Output of a DFT surrogate for possibly hypothetical materials.

When Sn$_{12}$Zn$_{4}$LaBa$_{3}$ (R-3m) is calculated with ML-r2SCAN meta-GGA, the real part of the relative permittivity at 633 nm is -7. We ran ML-r2SCAN meta-GGA on ZrZn3Mn2 (P4/mmm) and found that its real part of the relative permittivity at 633 nm is -2. We ran ML-r2SCAN meta-GGA on HfTiSn (P63/mmc) and found that its real part of the relative permittivity at 633 nm is 3. When Cu$_{3}$Al$_{6}$Ta$_{4}$S$_{9}$ (P-31m) is calculated with ML-r2SCAN meta-GGA, the real part of the relative permittivity at 633 nm is 8.